Crystal  Space group  System  Theory  Remark  Result
Cd<sub>2</sub>Zn<sub>3</sub>Be<sub>2</sub>Se<sub>7</sub>  Cc  vacant Cd site, under the most favorable growth conditions for the defect  ML-r2SCAN+rVV10 with HSE06 band edges  further charges may be stable  formation energy ΔE<sub>f</sub> with the Fermi level at the center of the bandgap 0.86 eV
Ag2ZnSnTe4  I-4  Sb on Sn's site, in the growth that favours it most  ML-r2SCAN+rVV10 with HSE06 band edges  further charges may be stable  formation energy ΔE<sub>f</sub> with the Fermi level at the center of the bandgap 0.76 eV
NbLuO<sub>4</sub>  I4<sub>1</sub>/a  vacant O site, under the most favorable growth conditions for the defect  ML-r2SCAN with HSE06 band edges  further charges may be stable  formation energy ΔE<sub>f</sub> with the Fermi level at the center of the bandgap -0.15 eV
CdIn4P4S  R3m  P vacancy, in the growth that favours it most  ML-r2SCAN+rVV10 with HSE06 band edges  further charges may be stable  formation energy ΔE<sub>f</sub> with the Fermi level at the center of the bandgap 1.76 eV
CdCu<sub>2</sub>GeO<sub>4</sub>  Pmn2<sub>1</sub>  Ge antisite on the Cu site, under the most favorable growth conditions for the defect  ML-r2SCAN with HSE06 band edges  further charges may be stable  formation energy ΔE<sub>f</sub> with the Fermi level at the center of the bandgap 1.78 eV
Rb<sub>8</sub>K<sub>3</sub>CsB<sub>4</sub>P<sub>8</sub>  P-1  P self-interstitial, under the most favorable growth conditions for the defect  ML-r2SCAN+rVV10 with HSE06 band edges  further charges may be stable  formation energy ΔE<sub>f</sub> with the Fermi level at the center of the bandgap 1.11 eV
In<sub>3</sub>Sc<sub>2</sub>YSe<sub>6</sub>  C2/m  Hg replacing In, under the most favorable growth conditions for the defect  ML-r2SCAN+rVV10 with HSE06 band edges  further charges may be stable  formation energy ΔE<sub>f</sub> with the Fermi level at the center of the bandgap 0.21 eV
Ca<sub>2</sub>SrO<sub>3</sub>  I4/mmm  Ru in an interstitial position  an ML model of the study of a defect (r2SCAN, against HSE06's band edges)  further charges may be stable  mid-gap defect formation energy in the most favourable chemical-potential limit 6.92 eV
HfTi<sub>5</sub>Ge<sub>2</sub>Pb<sub>5</sub>O<sub>21</sub>  P2<sub>1</sub>  C replacing O, under the most favorable growth conditions for the defect  ML-r2SCAN with HSE06 band edges  further charges may be stable  formation energy ΔE<sub>f</sub> with the Fermi level at the center of the bandgap 4.34 eV
BaClF  Pnma  S replacing Cl, under the most favorable growth conditions for the defect  ML-r2SCAN with HSE06 band edges  further charges may be stable  formation energy ΔE<sub>f</sub> with the Fermi level at the center of the bandgap 0.88 eV
GaCu<sub>2</sub>BS<sub>4</sub>  I-42m  P replacing S  an ML model of the study of a defect (r2SCAN, against HSE06's band edges, with one trapped carrier's self-interaction removed)  further charges may be stable  mid-gap defect formation energy in the most favourable chemical-potential limit 0.72 eV
In<sub>6</sub>Sr<sub>5</sub>O<sub>14</sub>  P2<sub>1</sub>/c  Cd replacing In  an ML model of the study of a defect (r2SCAN, against HSE06's band edges)  further charges may be stable  mid-gap defect formation energy in the most favourable chemical-potential limit 0.66 eV
GeSnSe<sub>3</sub>  P2<sub>1</sub>/c  vacant Se site, under the most favorable growth conditions for the defect  ML-r2SCAN+rVV10 with HSE06 band edges  further charges may be stable  formation energy ΔE<sub>f</sub> with the Fermi level at the center of the bandgap 0.71 eV
AlCdAsSe  R3m  Bi replacing Se  an ML model of the study of a defect (r2SCAN+rVV10, against HSE06's band edges)  further charges may be stable  mid-gap defect formation energy in the most favourable chemical-potential limit 1.63 eV
Zn<sub>3</sub>SeS<sub>2</sub>  Cc  N replacing S, under the most favorable growth conditions for the defect  ML-r2SCAN with HSE06 band edges  further charges may be stable  formation energy ΔE<sub>f</sub> with the Fermi level at the center of the bandgap 1.50 eV
Mg5Te2SeS2  P-1  Se on S's site, in the growth that favours it most  ML-r2SCAN with HSE06 band edges  further charges may be stable  formation energy ΔE<sub>f</sub> with the Fermi level at the center of the bandgap -0.04 eV
TaBiO<sub>4</sub>  Pnna  Ta self-interstitial, under the most favorable growth conditions for the defect  ML-r2SCAN with HSE06 band edges  further charges may be stable  formation energy ΔE<sub>f</sub> with the Fermi level at the center of the bandgap 1.14 eV
monoclinic BaSi<sub>2</sub>O<sub>5</sub>  -  N replacing O, under the most favorable growth conditions for the defect  ML-r2SCAN with HSE06 band edges  further charges may be stable  formation energy ΔE<sub>f</sub> with the Fermi level at the center of the bandgap 1.99 eV
Na3LiCdO3  Ibam  interstitial O, in the growth that favours it most  ML-r2SCAN with HSE06 band edges  further charges may be stable  formation energy ΔE<sub>f</sub> with the Fermi level at the center of the bandgap 1.48 eV
NbBa<sub>2</sub>N<sub>3</sub>  C2/m  vacant Ba site, under the most favorable growth conditions for the defect  ML-r2SCAN with HSE06 band edges  further charges may be stable  formation energy ΔE<sub>f</sub> with the Fermi level at the center of the bandgap 2.61 eV
BeZnTe<sub>2</sub>  R3m  H in an interstitial position  an ML model of the study of a defect (r2SCAN+rVV10, against HSE06's band edges)  further charges may be stable  mid-gap defect formation energy in the most favourable chemical-potential limit 1.35 eV
MgKPO<sub>4</sub>  P4/nmm  S in an interstitial position  an ML model of the study of a defect (r2SCAN, against HSE06's band edges)  further charges may be stable  mid-gap defect formation energy in the most favourable chemical-potential limit 4.19 eV
Na3NbO4  Pmn21  interstitial Au  an ML model of the study of a defect (r2SCAN, against HSE06's band edges)  further charges may be stable  mid-gap defect formation energy in the most favourable chemical-potential limit 2.55 eV
In<sub>2</sub>BiAsS<sub>2</sub>  Cmc2<sub>1</sub>  vacant S site, under the most favorable growth conditions for the defect  ML-r2SCAN+rVV10 with HSE06 band edges  further charges may be stable  formation energy ΔE<sub>f</sub> with the Fermi level at the center of the bandgap 0.89 eV